Learned estimates of DFT results for possibly hypothetical materials (not simulated directly):

At the ML-r2SCAN meta-GGA level, dilute-limit Mg incorporation in hexagonal Zn (space group P63/mmc) shows a solution energy E_sol (elemental solute reference) of 0.0 eV.

According to ML-r2SCAN meta-GGA, dilute-limit Mn incorporation in hexagonal Ti (space group P63/mmc) has a solution energy E_sol (elemental solute reference) of 0.1 eV.

At the ML-r2SCAN meta-GGA level, dilute-limit Ag incorporation in fcc Co shows a solution energy E_sol (elemental solute reference) of 1.7 eV.

At the ML-r2SCAN meta-GGA level, a dilute Al solute in Ta (space group Im-3m) shows a solution energy E_sol (elemental solute reference) of -0.4 eV.

At the ML-r2SCAN meta-GGA level, dilute-limit Al incorporation in hexagonal Hf (space group P63/mmc) shows a solution energy E_sol (elemental solute reference) of -0.6 eV.

According to ML-r2SCAN meta-GGA, dilute-limit Ti incorporation in cubic Pt (space group Fm-3m) has a solution energy E_sol (elemental solute reference) of -4.1 eV.